These calculated values have been blurred a little, so none is exact

approximate HSE06 gives the 1NN complex of an extra H atom between lattice sites with Ga at a site normally held by Sn in rutile SnO2 (space group P42/mnm) a pair binding energy (Ga_Sn(0) + H_i(+1) → Ga_Sn–H_i(+1)) of 0.73 eV. approximate HSE06 predicts that a complex of the O interstitial and F at an interstitial site at nearest-neighbour separation in zinc-blende SiGe (an ordered alloy) (remark: F_i(+1) can rearrange into a lower defect; F_i can rearrange into a lower defect) has a complex binding energy with E_F at the valence band's top of 1.01 eV. approximate HSE06 gives interstitial hydrogen beside fluorine replacing an oxygen atom in β-Ga2O3 a binding energy (positive if they attract) (between neutral defects) of 0.46 eV. approximate HSE06 predicts that the nearest-neighbour configuration of Zn at a site normally held by Al and a single Ti atom replacing Al in wurtzite AlN has a charge-neutral pair binding energy of 3.32 eV. approximate HSE06 predicts that the Y_Zr-Y_Zr complex in HfZrO4 (space group Pc) (an ordered alloy) has a binding energy (Fermi level at mid-gap) of -0.17 eV. approximate HSE06 predicts that the 1NN complex of one Zn atom in place of a host Ga atom with a single Ga vacancy in InGaZnO4 (space group P2/m) (an ordered alloy) (remark: v_Ga(-2) can rearrange into a lower defect; v_Ga can rearrange into a lower defect) has a reaction energy gain for Zn_Ga(-1) + v_Ga(-2) → Zn_Ga–v_Ga(-3) of -0.65 eV. approximate HSE06 gives a complex of B in place of one Ge atom and an extra, interstitial H atom in germanium a neutral binding energy of 1.25 eV. approximate HSE06 gives a Mg_Zn substitution paired with Na at a Zn site in wurtzite ZnO (remark: a level of Mg_Zn–Na_Zn(0) may be missing; a level of Na_Zn may be missing) a binding energy (positive if they attract) (Mg_Zn(0) + Na_Zn(-1) + h⁺ → Mg_Zn–Na_Zn(0)) of -0.13 eV. approximate HSE06 gives a nearest-neighbor pair of Hf on the Al site and Ga substituting for Al in sapphire (Al2O3) a fixed-charge binding energy for Ga_Al(0) + Hf_Al(+1) → Ga_Al–Hf_Al(+1) of -0.13 eV. approximate HSE06 gives B at a site normally held by Si next to N on the O sublattice in HfSiO4 (space group I41/amd) (remark: B_Si–N_O(+4) has rearranged away from the named sites; N_O(+5) may not be converged; the host may rearrange around N_O(+5)) a Fermi-level-dependent binding energy at the valence band's top of 2.95 eV. approximate HSE06 gives a vacancy of Cu next to a vacancy of Cu in Cu2O (space group Pn-3m) (remark: the host may rearrange around v_Cu(0)) a reaction energy gain for v_Cu(0) + v_Cu(0) → v_Cu–v_Cu(0) of 0.25 eV. approximate HSE06 predicts that Ti at a site normally held by Hf with N substituting for O as its nearest neighbour in HfO2 (space group Pca21) (remark: the host may rearrange around N_O–Ti_Hf(+5); the host may rearrange around N_O(+5); N_O(+5) may not be converged) has a binding energy for N_O(+5) + Ti_Hf(0) → N_O–Ti_Hf(+5) of 1.42 eV.